{"formula": "ordered K0.5Li0.5S2", "sg": "P2_1/m, No. 11", "case": "(001) facet", "xc": "ML-r²SCAN+rVV10", "surface energy σ [J m-2]": 0.24}
{"formula": "SiB4O8", "sg": "Pba2", "case": "(100) surface", "xc": "ML-r2SCAN meta-GGA", "surface energy σ [J m-2]": 0.78}
{"formula": "Pa4AlInO11", "sg": "C2/c", "case": "(10-1) surface", "xc": "ML-r²SCAN+U", "surface energy σ [J m-2]": 0.79}
{"formula": "Sr2InN", "sg": "Cmcm, No. 63", "case": "(011) facet", "xc": "ML-r2SCAN meta-GGA", "surface energy σ [J m-2]": 0.56}
{"formula": "Ba3InN", "sg": "P-1, No. 2", "case": "(103) facet", "xc": "ML-r2SCAN meta-GGA", "surface energy σ [J m-2]": 0.37}
{"formula": "Zn4Zr3Ge3O16", "sg": "P-1", "case": "(10-1) surface", "xc": "ML-r2SCAN meta-GGA", "surface energy σ [J m-2]": 1.12}
{"formula": "ScHf5Si4", "sg": "P4/m, No. 83", "case": "(100) facet", "xc": "ML-DFT (PBEsol)", "surface energy σ [J m-2]": 2.15}
{"formula": "GeCrAl6", "sg": "I4mm, No. 107", "case": "(112) facet", "xc": "ML-DFT (PBEsol)", "surface energy σ [J m-2]": 1.07}